Estimated by a model fitted to DFT

ML-predicted r2SCAN+rVV10 gives TiB(210) with a Ti(10-10) overlayer a work of separation of 4.4 J m⁻².
ML-predicted r2SCAN+rVV10 predicts that Ba2BiSbO6(11-20) with a V(100) overlayer (remark: this method failed a lab check: work of separation) has a work of separation of 3.5 J m⁻².
ML-predicted r2SCAN+rVV10 gives the anti-rutile-type Ti2N(110)/Ir(111) interface (remark: this method has passed no lab check, and failed one on pairs that react) a work of separation of 4.5 J m⁻².
ML-predicted r2SCAN+rVV10 gives Cu6Sn5(001) with a PdCoO2(01-15) overlayer a work of separation of 2.4 J m⁻².